Estimates, from a fitted model

Each compound, then its ML-estimated bandgap [eV]
Ca3O4 is 4.7
Zn0.3Ga0.7P0.69S0.31 is 2.4
KLaGeS0.1Se3.9 is 2.4
V3Pb3IO12 is 2.6
Ni0.15Hg0.85Se is 0.78
Ta2Tl4Te11 is 0.48
Pr2Ni2Se2O3 [I4/mmm] is 1.0
Ge0.02NiO3Ti0.98W0.028 is 2.5
Sc0.8Al0.2Cu3Se3 is 0.9
LiPbI3 is 2.2
In0.5Y0.5GaS2Se is 2.5
Cs2SnBr0.37Cl5.63 is 4.3
Al0.53In0.47As0.75Sb0.25 is 1.3
YSeAlO2 is 3.5
BaIr4In2Ge4 is 0.23
RbAgZrS3 is 1.8
BaHo2S4 is 2.8
Sc0.4Yb1.6S3O12 [Pbcn] is 3.8
Ti0.19Sn0.81O2 is 3.7
Na2PtI6 [Fm-3m] is 1.2
HoFe0.29Cr0.71O3 is 2.1
LiNaO2 is 2.8
Cu6AsSe5Cl is 1.2
Cu2.1Zn1.04Ge0.12P0.36Si0.48Se4 is 1.7